Estimates for ideal, clean interfaces

## I4/mmm NbGa3(101) on F-43m ZnS(100)
ML-estimated r2SCAN+rVV10 results
remark: this method failed a lab check: work of separation
W_sep: 1.21 J m-2

## film of rhombohedral SrSn2As2(0001) on tetragonal copper dialuminide (110)
ML-estimated r2SCAN+rVV10 results
W_sep: 0.86 J m-2

## film of cubic holmium arsenide (100) on cubic HoRh(111)
ML-estimated r2SCAN+rVV10 results
W_sep: 2.08 J m-2

## film of rhombohedral barium titanate (11-20) on cubic silicon(111)
ML-estimated r2SCAN+rVV10 results
W_sep: 1.78 J m-2

## film of tetragonal Ba4As2O(110) on cubic sodium fluoride (100)
ML-estimated r2SCAN+rVV10 results
W_sep: 0.26 J m-2

## film of hexagonal zinc sulfide (0001)A [4H polytype] on rhombohedral bismuth triiodide (0001)
ML-estimated r2SCAN+rVV10 results
W_sep: 0.55 J m-2

## film of hexagonal zirconium(10-11) on hexagonal SrAgP(10-10)
ML-estimated r2SCAN+rVV10 results
remark: this method failed a lab check: work of separation
W_sep: 2.14 J m-2

## film of orthorhombic chromium tetraboride (101) on tetragonal Cr5B3(101)
ML-estimated r2SCAN+rVV10 results
W_sep: 4.71 J m-2